Estimates for ideal, clean interfaces

## F-43m AgI(110) on Pm-3m RbGeI3(110)
ML-predicted r2SCAN+rVV10 results
ideal work of separation (W_sep): 0.2 J/m²

## LaB6 (111) grown on Be (0001)
ML-predicted r2SCAN+rVV10 results
ideal work of separation (W_sep): 2.3 J/m²

## PtIn2 (111) grown on Cr2AlC (0001)
ML-predicted r2SCAN+rVV10 results
ideal work of separation (W_sep): 2.9 J/m²

## Ta2GaC (0001) grown on Nb2Se9 (001)
ML-predicted r2SCAN+rVV10 results
remark: this method failed a lab check: work of separation
ideal work of separation (W_sep): 3.1 J/m²

## P-6m2 NbN(10-12) on Fd-3m LiGa(110)
ML-predicted r2SCAN+rVV10 results
ideal work of separation (W_sep): 3 J/m²

## Ag (111) grown on TaSi2 (10-11)
ML-predicted r2SCAN+rVV10 results
ideal work of separation (W_sep): 2.3 J/m²

## Xe (111) grown on Cu2WS4 (001)
ML-predicted r2SCAN+rVV10 results
ideal work of separation (W_sep): 0.2 J/m²

## Ni2B (101) grown on Se (10-10)
ML-predicted r2SCAN+rVV10 results
remark: this method failed a lab check: work of separation
ideal work of separation (W_sep): 2.2 J/m²

## Cr (111) grown on NaBr (110)
ML-predicted r2SCAN+rVV10 results
remark: this method failed a lab check: work of separation
ideal work of separation (W_sep): 0.8 J/m²

## fcc Co (100) grown on Rh2P (100)
ML-predicted r2SCAN+rVV10 results
ideal work of separation (W_sep): 4.4 J/m²

## GdTaO4 (11-1) grown on Rb2PtCl6 (100)
ML-predicted r2SCAN+rVV10 results
ideal work of separation (W_sep): 0.3 J/m²

## BeTe (110) grown on HgCdO2 (11-1)
ML-predicted r2SCAN+rVV10 results
ideal work of separation (W_sep): 0.9 J/m²

## Na2HgO2 (001) grown on MgSiN2 (100)
ML-predicted r2SCAN+rVV10 results
ideal work of separation (W_sep): 1.1 J/m²

## BeAl2O4 (100)–Ba (110) interface
ML-predicted r2SCAN+rVV10 results
remark: this method failed a lab check: a work of adhesion's change between two substrates
separation work: 2 J/m²

## Cmcm YSi(010) on Cmcm CrB(021)
ML-predicted r2SCAN+rVV10 results
ideal work of separation (W_sep): 3.3 J/m²

## ScNbO4 (010) grown on MgWO4 (010)
ML-predicted r2SCAN+rVV10 results
ideal work of separation (W_sep): 1.8 J/m²